Machine-learning estimates, not calculations

- P63/mmc NbSe2(0001) on Fm-3m Co2MnGe(111): ML-predicted r²SCAN+rVV10 ideal work of separation 2 J/m2
- hexagonal WC(10-10)/β-Co(100) interface: ML-predicted r²SCAN+rVV10 ideal work of separation 5.15 J/m2
- Sb(0001)–MgO(110) interface: ML-predicted r²SCAN+rVV10 (remark: this method failed a lab check: a work of adhesion's change between two substrates) ideal work of separation 0.54 J/m2
- Pm-3m CsBr(110) on F-43m ZnS(110): ML-predicted r²SCAN+rVV10 ideal work of separation 0.31 J/m2
- Co(0001)–LaPO4(001) interface: ML-predicted r²SCAN+rVV10 (remark: this method failed a lab check: a work of adhesion's change between two substrates) ideal work of separation 0.83 J/m2
- D019 Ti3Al(10-10)/orthorhombic RuB2(001) interface: ML-predicted r²SCAN+rVV10 ideal work of separation 6.19 J/m2
- tetragonal TiSb2(110)/trigonal Er2O2Se(01-11) interface: ML-predicted r²SCAN+rVV10 (remark: this method failed a lab check: work of separation) ideal work of separation 0.88 J/m2
- Sc(0001)–MgO(001) interface: ML-predicted r²SCAN+rVV10 (remark: this method failed a lab check: a work of adhesion's change between two substrates) ideal work of separation 1.13 J/m2
- P-421c Pd4Se(001) on P6/mmm YB2(10-11): ML-predicted r²SCAN+rVV10 ideal work of separation 3.96 J/m2
- P63/mmc Sr(10-11) on Fm-3m Mg2Ge(111): ML-predicted r²SCAN+rVV10 (remark: this method failed a lab check: work of separation) ideal work of separation 0.94 J/m2
- rhombohedral double perovskite Ba2BiSbO6(10-11)/cuprite Cu2O(111) interface: ML-predicted r²SCAN+rVV10 ideal work of separation 1.12 J/m2
- body-centered cubic Ta(110)/rhombohedral LiPb(01-12) interface: ML-predicted r²SCAN+rVV10 ideal work of separation 2.14 J/m2